ML estimates for real and hypothetical materials (not simulated directly).

With ML-r²SCAN+rVV10, we obtain for Co4Ga3Sn in Im-3m, #229 a bulk elastic modulus of 175 GPa.